Estimates for ideal, clean interfaces

## Zr<sub>2</sub>Ni(110)/AuZn(110)
ML-estimated r2SCAN+rVV10 results
work of separation: 3.4 J/m²

## Ni(110)/TaRu(110)
ML-estimated r2SCAN+rVV10 results
work of separation: 5.2 J/m²

## NiSi(001)/Sn(100)
ML-estimated r2SCAN+rVV10 results
work of separation: 1.8 J/m²

## ScGe(111)/cubic La(100)
ML-estimated r2SCAN+rVV10 results
work of separation: 1.9 J/m²

## Pm-3m CoAl(110) on P63/mmc Mg(0001)
ML-estimated r2SCAN+rVV10 results
work of separation: 2.3 J/m²

## I4/mcm Ta2Si(112) on Pmmn Cu3Al(100)
ML-estimated r2SCAN+rVV10 results
work of separation: 3.5 J/m²

## Nb<sub>5</sub>Se<sub>4</sub>(100)/SrCO<sub>3</sub>(101)
ML-estimated r2SCAN+rVV10 results
remark: this method failed a lab check: work of separation
work of separation: 0.2 J/m²

## La<sub>2</sub>O<sub>2</sub>Se(0001)/TlErS<sub>2</sub>(0001)
ML-estimated r2SCAN+rVV10 results
work of separation: 0.3 J/m²